{"formula": "Hf3Sn7O20", "sg": "P2/m, No. 10", "case": "K_Sn defect, in the growth limit that most favours this defect", "xc": "ML-r2SCAN with HSE06 band edges", "remark": "further charges may be stable", "formation energy with Fermi level in mid gap [eV]": 5.02}
{"formula": "Li5Ba6Ag5MgGe4Si2S24", "sg": "P1, No. 1", "case": "P_S defect", "xc": "an ML model of the study of a defect (r2SCAN, against HSE06's band edges)", "remark": "further charges may be stable", "defect's formation energy in mid-gap, under the growth that favours it [eV]": 1.46}
{"formula": "GaS", "sg": "P6_3/mmc, No. 194", "case": "B_i defect", "xc": "an ML model of the study of a defect (r2SCAN+rVV10, against HSE06's band edges)", "remark": "further charges may be stable", "defect's formation energy in mid-gap, under the growth that favours it [eV]": 3.80}
{"formula": "La3YO6", "sg": "R-3, No. 148", "case": "H_O defect, in the growth limit that most favours this defect", "xc": "ML-r2SCAN with HSE06 band edges", "remark": "further charges may be stable", "formation energy with Fermi level in mid gap [eV]": -0.12}
{"formula": "Ca2OSe", "sg": "R-3m", "case": "F on O's site, in the growth that favours it most", "xc": "ML-r2SCAN with HSE06 band edges", "remark": "further charges may be stable", "formation energy with Fermi level in mid gap [eV]": -0.83}
{"formula": "ordered GaSb0.125As0.875", "sg": "F-43m, No. 216", "case": "N_Sb defect, in the growth limit that most favours this defect", "xc": "ML-r2SCAN with HSE06 band edges", "remark": "further charges may be stable", "formation energy with Fermi level in mid gap [eV]": 1.16}
{"formula": "IrPSe", "sg": "Pmn2_1, No. 31", "case": "Ir_i defect, in the growth limit that most favours this defect", "xc": "ML-r2SCAN with HSE06 band edges", "remark": "further charges may be stable", "formation energy with Fermi level in mid gap [eV]": 4.83}
{"formula": "SrGa2As2", "sg": "P2/m", "case": "C on As's site, in the growth that favours it most", "xc": "ML-r2SCAN with HSE06 band edges", "remark": "further charges may be stable", "formation energy with Fermi level in mid gap [eV]": 1.78}
{"formula": "CdIn2GeAs4", "sg": "I-42m, No. 121", "case": "Er_Cd defect, in the growth limit that most favours this defect", "xc": "ML-r2SCAN+rVV10 with HSE06 band edges", "remark": "further charges may be stable", "formation energy with Fermi level in mid gap [eV]": 1.44}
{"formula": "Y5ScN6", "sg": "C2/m, No. 12", "case": "Se_N defect, in the growth limit that most favours this defect", "xc": "ML-r2SCAN with HSE06 band edges", "remark": "further charges may be stable", "formation energy with Fermi level in mid gap [eV]": 0.50}
{"formula": "NaLa3GeSe3", "sg": "I4_132, No. 214", "case": "Na_Ge defect, in the growth limit that most favours this defect", "xc": "ML-r2SCAN with HSE06 band edges", "remark": "further charges may be stable", "formation energy with Fermi level in mid gap [eV]": 1.06}
{"formula": "GeAs4Te7", "sg": "P-3m1, No. 164", "case": "I_Te defect", "xc": "an ML model of the study of a defect (r2SCAN+rVV10, against HSE06's band edges)", "remark": "further charges may be stable", "defect's formation energy in mid-gap, under the growth that favours it [eV]": 1.29}
{"formula": "Zn7CdTe5Se3", "sg": "P-43m, No. 215", "case": "Li_Cd defect, in the growth limit that most favours this defect", "xc": "ML-r2SCAN with HSE06 band edges", "remark": "further charges may be stable", "formation energy with Fermi level in mid gap [eV]": -0.11}
{"formula": "ordered Mg0.5Hg0.5Se", "sg": "I-42d, No. 122", "case": "Mg_Hg defect, in the growth limit that most favours this defect", "xc": "ML-r2SCAN+rVV10 with HSE06 band edges", "remark": "further charges may be stable", "formation energy with Fermi level in mid gap [eV]": -0.05}
{"formula": "Cu2InAlSeS3", "sg": "P1, No. 1", "case": "Fe_In defect", "xc": "an ML model of the study of a defect (r2SCAN, against HSE06's band edges)", "remark": "further charges may be stable", "defect's formation energy in mid-gap, under the growth that favours it [eV]": 0.04}
{"formula": "NdWO4Br", "sg": "P-1, No. 2", "case": "Nb_W defect, in the growth limit that most favours this defect", "xc": "ML-r2SCAN with HSE06 band edges", "remark": "further charges may be stable", "formation energy with Fermi level in mid gap [eV]": 1.47}